Surrogate-model predictions

Task: estimate the estimated HSE06 result for the Zn-on-Si substitution in the first coordination shell of a single O vacancy in α-quartz SiO2 (space group P3221).
Answer: binding energy (positive if they attract) (Zn_Si(-1) + v_O(0) → Zn_Si–v_O(-1)) 3.25 eV

Q: What does surrogate r2SCAN give for the interstitial Si atom [+2] in HfO2 (space group Pca21) (polar orthorhombic)?
A: The migration enthalpy is 1.78 eV.

Q: What does ML-estimated r2SCAN give for interstitial tin diffusion in ZrO2 (space group P42/nmc) (tetragonal, charge +4)?
A: The migration barrier is 2.66 eV.

Q: What does ML-predicted HSE06 give for P on the C sublattice and a single Ti atom replacing C side by side in 4H-SiC (space group P63mc)?
A: The binding energy of the complex formed via P_C(+1) + Ti_C(-1) → P_C–Ti_C(0) is 0.44 eV.

Q: What does surrogate HSE06 give for Cl on Si's site next to Pd on Si's site in silicon (remark: shallow levels aren't counted)?
A: The ε(+2/+1) above the valence band maximum is 0.46 eV.

Task: estimate the estimated HSE06 result for the Cu_Ga-Mn_i complex in wurtzite GaN.
Answer: neutral complex dissociation energy 4.45 eV